These calculated values have been blurred a little, so none is exact.

Turning to diffusion of interstitial Na in FOY (R-3m, rhombohedral, 1+ charge state), the approximate r²SCAN upper bound on the 3D migration barrier amounts to 3.29 eV.
For the Ga–vacancy pair moving on the Ge sublattice in GeO2 (P4_2/mnm, rutile, 5- charge state) (remark: The guest and the vacancy have formal charges of one sign, so they may repel, and be kept together only by the definition), we find the approximate r²SCAN upper bound on the 3D migration barrier to be about 3.6 eV.
Approximate r²SCAN predicts the upper bound on the 3D migration barrier for diffusion of interstitial Ta in O4SiZr (I4_1/amd, zircon-type, 5+ charge state) to be 2.64 eV.
The predicted upper bound on the 3D migration barrier for diffusion of interstitial In in La2O3 (P-3m1, hexagonal, 3+ charge state) (remark: The lowest form's or the saddle's largest moves, in the smaller cell and then in HSE06, add up to over 0.8 Å, so HSE06's value is less sure), using approximate r²SCAN, is 2.53 eV.
In approximate r²SCAN, the upper bound on the 3D migration barrier associated with diffusion of interstitial Br in FOY (R-3m, rhombohedral, 1- charge state) (remark: In r2SCAN a form with the displaced host atom further from the guest, or the host further rearranged, lies up to 0.3 eV below the lowest compact form) is about 2.79 eV.
Approximate r²SCAN predicts the upper bound on the migration barrier in the (0 0 1) plane for P migration by the interstitial mechanism in InGaZnO4 (P2/m, ordered crystalline, charge +5) (remark: In r2SCAN a form with the displaced host atom further from the guest, or the host further rearranged, lies up to 0.3 eV below the lowest compact form) to be 2.81 eV.
Approximate r²SCAN predicts the upper bound on the 3D migration barrier for diffusion of interstitial Au in HfO4Si (I4_1/amd, zircon-type, 1- charge state) to be about 0.94 eV.
